# Neural-network predictions (not simulated directly)

Ir6RhRu3SbTe4 (C2/c) by ML-DFT (r2SCAN) → heat of formation 0.0 eV per atom
Li2CoNb2VO10 (I4/m) by ML-DFT (r2SCAN) (remark: without LO-TO splitting) → ω_max(Γ) 914 cm-1
KLuMg6S8 (Fm-3m) by ML-hybrid DFT (HSE06) → predicted energy band gap 3.7 eV
Fe81W7B12 glass by ML-DFT (r2SCAN) (remark: a learned potential made the glass; the modulus is about 15% above a fully relaxed glass's) → modulus of elasticity 162 GPa
CaO8V2Zr (I-4m2), F atom occupying an O lattice site by ML-r2SCAN with HSE06 band edges (remark: further charges may be stable) → (0/+) donor level above the valence band 3.2 eV
Al0.0625Ga0.9375As0.5Sb0.5/Ge on Ge(110) by ML-HSE06 with spin–orbit coupling (remark: this method failed a lab check) → hole barrier from the first layer into the second layer 0.0 eV
C2Cl4F2 (C2/m) by ML-DFT (r2SCAN) → ion-clamped dielectric constant 2.4
Ag2NaS4Sb (Pmn2_1), (010) surface by ML-r2SCAN+rVV10 → valence band maximum below the vacuum level 5.7 eV
In0.3125Al0.5625Ga0.125Sb/InAs0.1875P0.75Sb0.0625 interface, coherently strained to (110)-oriented InAs by ML-HSE06 with spin–orbit coupling (remark: this method failed a lab check) → electron barrier from the first layer into the second layer -1.0 eV
GaAsSb (Sb content 31.25%)/In0.1875Al0.8125As0.4375P0.5625 interface, coherently strained to (110)-oriented GaAs by ML-HSE06 with spin–orbit coupling (remark: this method failed a lab check) → electron barrier from the first layer into the second layer 0.0 eV
monoclinic Er2Al3N5 (P2/m), N–Er exchange defect, charge: 0 by ML-DFT (r2SCAN) → formation energy of a pair of neighbouring anti-site defects 9.6 eV
In14Ge9Sb17Te60 glass by ML-r2SCAN+rVV10 (remark: a learned potential made the glass) → gravimetric density 5.8 g/cm³
Ta(110) on top of Mo2N(100) by ML-r2SCAN+rVV10 (remark: this method failed a lab check) → work of separation 4.6 J/m2
Mn2N4SiSn (Pmn2_1), calculated at 300 K by ML-DFT (r2SCAN) → isotope-pure lattice thermal conductivity (LTC) 27 W/(m K)
B6MgO18PbSr6 (R-3), neutral O-site vacancy, in the oxygen-rich limit by ML-DFT (r2SCAN) → formation enthalpy 2.7 eV
BeIn2O7PdW (P1), (021) surface by ML-DFT (r2SCAN) → valence band maximum below the vacuum level 5.5 eV
O20S3Te6 (Pm), S vacancy diffusion, ion charge: -1, path: the easiest by ML-HSE06 on a learned potential's paths → migration energy ΔEm 1.9 eV
Ni(100)/monolayer GeSe contact by ML-r2SCAN+rVV10 → unrelaxed work of adhesion 3.5 J/m2
C6H9Br2IN2 (P-1), calculated at 300 K by ML-r2SCAN+rVV10 → isotope-pure lattice thermal conductivity (LTC) 1.0 W/(m K)
CaY2SnO6 (R-3), Sn migration by the interstitial mechanism, charge: 2, path: the easiest by ML-r2SCAN on a learned potential's paths → migration energy ΔEm 1.1 eV
amorphous Pd oxynitride with 12% N by ML-DFT (r2SCAN) (remark: a learned potential made the glass) → low-frequency dielectric constant 17
GaO8Se2 (P-1) by ML-r2SCAN+U+rVV10 and HSE06 → ε(0) 6.5
N3TaZn2 (Cmc2_1), Li interstitial by an ML model of the study of a defect (r2SCAN, against HSE06's band edges) (remark: further charges may be stable) → ΔEf of the defect at midgap under optimal growth conditions for its formation 0.8 eV
InLa2Rh16 (R3m) by ML-DFT (r2SCAN) → plasma frequency ωp 3.3 eV